Estimated by a model fitted to DFT

{"formula": "P63/mmc Dy(0001) on P63/mmc WSe2(0001)", "xc": "ML-estimated r²SCAN+rVV10", "remark": "this method failed a lab check: work of separation", "ideal work of separation [J m-2]": 1.23}
{"formula": "LuS(100) [Fm-3m] on Al(100) [Fm-3m]", "xc": "ML-estimated r²SCAN+rVV10", "ideal work of separation [J m-2]": 1.43}
{"formula": "Pm-3m LaMg(110) on I4/mmm La2BiO2(101)", "xc": "ML-estimated r²SCAN+rVV10", "ideal work of separation [J m-2]": 1.82}
{"formula": "I4/mcm Fe2B(101) on Pnma NiSi(011)", "xc": "ML-estimated r²SCAN+rVV10", "ideal work of separation [J m-2]": 4.17}